| Compound | Space group | Case | Theory | Remark | Result |
|---|---|---|---|---|---|
| Sr2PtPbO6 | P21/c | - | ML-DFT (r2SCAN) | without LO-TO splitting | maximum zone-center phonon frequency (no LO-TO splitting) 636 cm^-1 |
| CsTlCd2O4 | I222 | (010) surface | ML-DFT (r2SCAN) | - | VBM depth below vacuum 5.25 eV |
| La0.67Ba0.23Hf0.1Ox glass | - | - | ML-r²SCAN with HSE06's shift | a learned potential made the glass; this method failed a lab check | predicted Tauc gap energy E_T 4.72 eV |
| Sc5MgGa4 | P4/mmm | neutral Sc vacancy, Sc-rich | ML-DFT (r2SCAN) | - | E_form 1.13 eV |
| Zr3Tl2Ca3O12 | Ia-3d, cubic | pair of Ca_Tl and Tl_Ca antisite defects, charge: 0 | ML-DFT (r2SCAN) | - | E_f (close antisite pair) 0.86 eV |
| K2S(110) (Fm-3m)/ZnS(100) (F-43m) heterojunction, coincidence cell 2 | - | - | ML-r²SCAN+rVV10 with HSE06 band edges | - | valence-band offset (film minus the substrate) 0.08 eV |
| (11-22)-oriented ordered Ba1.5Sr1.5GaSi surface | P312, trigonal | - | ML-DFT (r2SCAN) | - | surface formation energy 0.54 J/m2 |
| Cu2WS4(001) (I-42m)/Nb2O5(100) (C2/c) | - | - | ML-r²SCAN+rVV10 | this method failed a lab check | work of separation per unit area 0.34 J/m2 |
| Mo3Nb4Ti4 | C2/m, monoclinic | - | ML-DFT (r2SCAN) | - | shear elastic modulus 45.0 GPa |
| YNi4P2 | P42/mnm | - | ML-hybrid DFT (HSE06) | - | predicted VBM–CBM gap 0.00 eV |
| KTaO3(110) (Pm-3m)/MgAl2O4(100) (Fd-3m) heterojunction | - | - | ML-r²SCAN+rVV10 with HSE06 band edges | - | valence-band offset (film minus the substrate) 0.60 eV |
| (001)-oriented SrYSi surface | Pnma, orthorhombic | - | ML-DFT (r2SCAN) | - | WF 2.56 eV |
| SbAsS | P2_1/c, monoclinic | - | ML-r²SCAN+rVV10 | - | conduction-band effective mass 0.47 m_e |
| ordered CdS0.25Se0.75 | Pmm2, orthorhombic | neutral V_Se, Se-rich | ML-r²SCAN+rVV10 | - | E_form 2.84 eV |
| β-In0.5Ga1.5O3/β-Al0.75Ga1.25O3 on β-Al0.25In0.25Ga1.5O3(010) | - | - | an ML model of a dielectric-dependent hybrid with spin–orbit coupling | this method failed a lab check | conduction-band offset (second layer minus the first layer) 1.18 eV |
| Nb–N glass (49 at.% Nb and 51 at.% N, density 2.986 g/cm³) | - | - | ML-DFT (r2SCAN) | a learned potential made the glass | low-frequency dielectric constant 15.3 |